At the ML-r2SCAN+rVV10 level, Hf(0001)/WSe2(0001) (remark: this method failed a lab check) shows a work of separation of 1.45 J/m². According to ML-r2SCAN+rVV10, Fm-3m Fe3Si(110) on C2/m As2Te3(201) (remark: this method failed a lab check) has a work of separation of 1.80 J/m². According to ML-r2SCAN+rVV10, KN3(001)/WC(11-20) (remark: this method failed a lab check) has a work of separation of 1.92 J/m². According to ML-r2SCAN+rVV10, Re(0001)/PtIn2(111) (remark: this method failed a lab check) has a work of separation of 2.55 J/m².